# Predictions of a model fitted to DFT for possibly hypothetical materials

| formula | space group | system | theory | remark | result |
|---|---|---|---|---|---|
| KNa2PO4 | I-42m | - | ML-r2SCANh | without LO-TO splitting | ω_max(Γ) 1012 cm⁻¹ |
| TiMn3Rh4 | P4/mmm | - | ML-DFT (r2SCAN) | - | modulus of rigidity 89 GPa |
| NaCaSrFeSi4O12 | C2 | - | ML-r2SCAN+U | - | modulus of rigidity 60 GPa |
| Cs2Li12S7 | P-3 | - | ML-hybrid DFT (HSE06) | - | predicted energy band gap 4.12 eV |
| Ru(0001) on LiYF4(101) (scheelite structure) | - | - | ML-r2SCAN+rVV10 with HSE06 band edges | - | n-type Schottky barrier 4.27 eV |
| ordered In0.25Ga0.75O(0 0 1) | Cmce | - | ML-r2SCAN+rVV10 | - | valence band maximum below the vacuum level 5.27 eV |
| Y5O6S2 | R-3m | (01-12) surface | ML-r2SCAN+rVV10 | - | γ_surf 1.11 J/m2 |
| Ti4Re5 | C2/m | - | ML-DFT (r2SCAN) | - | bare plasma frequency ω_pl 3.86 eV |
| orthorhombic RuGa2(001) on an orthorhombic germanium selenide (100) substrate | - | - | ML-r2SCAN+rVV10 | this method failed a lab check | interfacial work of separation 1.20 J/m2 |
| C10H7F3N2O2S | P-1 | - | ML-r2SCAN+rVV10 | - | K_0 13.5 GPa |
| BaGeSe glass (atomic ratio Ba:Ge:Se = 9:58:33) | - | - | ML-r2SCAN+rVV10 | a learned potential made the glass | mass density 4.99 g/cm^3 |
| amorphous Si51Sr30Al19 oxynitride with 67% N | - | - | ML-r2SCAN+rVV10 | a learned potential made the glass | formation energy -1.88 eV per atom |